# Properties predicted by machine learning for possibly hypothetical materials (not first-principles results)

Calculations on hexagonal Ta4Ti24Nb14Zn15W3 (P6/mmm, No. 191) with ML-r²SCAN+D4 yield a bulk modulus of 148 GPa. With ML-r²SCAN+rVV10, we obtain for orthorhombic SiAs2S5 (P2_12_12_1, No. 19) a bulk modulus of 14.4 GPa. With ML-r2SCAN, we obtain for KNb2O4 (Amm2) a bulk modulus of 166 GPa. With ML-r2SCAN, we obtain for Bi2WTeO8 (Cmmm) a bulk modulus of 108 GPa. Calculations on orthorhombic Ca3VO4 (Cmmm, No. 65) with ML-r²SCAN+U yield a bulk modulus of 131 GPa. Calculations on Mg12Ga5N5 (C2/m) with ML-r2SCAN yield a bulk modulus of 73 GPa. Calculations on trigonal Rb3VTeSe3 (P3m1, No. 156) with ML-r²SCAN+rVV10 yield a bulk modulus of 16.1 GPa. Calculations on tetragonal Ti2ReNi4B5 (P4_2/n, No. 86) with ML-r2SCAN yield a bulk modulus of 269 GPa.